monolayer ZrS2 on NbC(100) by ML-r²SCAN+rVV10 with HSE06 band edges (remark: this method failed a lab check) → barrier height Φ<sub>Bn</sub> 0.31 eV
PuO(OH) [P2<sub>1</sub>/m] by ML-r²SCAN → effective hole mass 18.0 m_0
Y(OH)S [P2<sub>1</sub>/m] by ML-r²SCAN → isotropic average of the lattice thermal conductivity tensor at 300 K without isotopic disorder (phonon Boltzmann equation, r2SCAN meta-GGA) 6.3 W m-1 K-1
CrB/diamond(100) by ML-r²SCAN with HSE06 band edges (remark: this method failed a lab check) → barrier height Φ<sub>Bn</sub> 4.27 eV
a-Zn-In-O (cation ratio Zn:In = 79:21) by ML-r²SCAN+rVV10 (remark: a learned potential made the glass) → density 5.91 g/cm³
NbF5 [C2/m] by ML-HSE → predicted band-gap energy 7.02 eV
NbTa deposited on HfO<sub>2</sub> by ML-r²SCAN (remark: a learned potential made the glass) → unrelaxed W<sub>sep</sub> 3.24 J/m²
Ca<sub>3</sub>Y<sub>2</sub>(SeO<sub>3</sub>)<sub>6</sub> [P2<sub>1</sub>/c] by ML-r²SCAN and HSE06 → high-frequency dielectric constant ε<sub>∞</sub> 3.14
Y2MoO6 [I41/acd] by ML-r²SCAN → effective hole mass 2.06 m_0
Sr<sub>5</sub>Ca<sub>3</sub>Zr<sub>4</sub>Mn<sub>4</sub>O<sub>24</sub> [C2/c] by ML-r²SCAN → effective hole mass 3.9 m_0
Sc2NiGa [P4/mmm] by ML-r²SCAN → bulk modulus K 99 GPa
Hf2Ni2AlBi [I-42d] by ML-r²SCAN (remark: without LO-TO splitting) → top zone-centre optical mode 321 cm^-1
crystalline Ru3Tc on amorphous HfO2 with 4.5 O/nm² between them by ML-r²SCAN (remark: a learned potential made the glass) → unrelaxed W<sub>sep</sub> 2.00 J/m²
Sr<sub>3</sub>Sn<sub>3</sub>As<sub>2</sub>Se<sub>6</sub>S<sub>14</sub> [Cc], evaluated at temperature T = 300 K by ML-r²SCAN+rVV10 → monoisotopic lattice thermal conductivity 0.38 W m-1 K-1
HfTiSbP [P-6m2], (0001) surface by ML-r²SCAN → electron work function 5.09 eV
Mg<sub>4</sub>AgTe<sub>3</sub>Pd<sub>16</sub> [P6mm] by ML-r²SCAN → intraband plasma frequency 2.89 eV
SiC<sub>2</sub>N<sub>4</sub>(110) on top of Sc<sub>2</sub>Se<sub>3</sub>(001) by ML-r²SCAN+rVV10 with HSE06 band edges → VBM of SiC<sub>2</sub>N<sub>4</sub> relative to Sc<sub>2</sub>Se<sub>3</sub> -1.93 eV
Ag7Rh [Fm-3m], (111) surface by ML-r²SCAN → electron work function 4.54 eV
Ti<sub>4</sub>AuSc<sub>11</sub>(111) surface [I4/mmm] by an ML model of the study of adsorption in HSE06+D4 (starting from r²SCAN's structures) → S adsorption energy (HSE06+D4) -3.88 eV
YAg [Pm-3m] by ML-r²SCAN, quasi-harmonic to first order → r²SCAN orientation-averaged coefficient of linear thermal expansion at 300 K 13.7 ppm/°C
LaTaON2 [I212121], (001) surface by ML-r²SCAN+U → IP 4.49 eV
amorphous Zn47Sc27Al26 oxide by ML-r²SCAN+rVV10 (remark: a learned potential made the glass) → density 4.34 g/cm³
tetragonal ZrO<sub>2</sub>(101) on top of SnSe(100) [Pnma] by ML-r²SCAN+rVV10 with HSE06 band edges → VBM of ZrO<sub>2</sub> relative to SnSe -3.52 eV
MgNiThSe<sub>4</sub> [Imma] by ML-r²SCAN+U (remark: without LO-TO splitting) → top zone-centre optical mode 271 cm^-1